Surrogate-model predictions

Fm-3m KI(110)/Pnma LaLuO3(100) stack by estimated r2SCAN+rVV10 -> work of separation 0.46 J/m2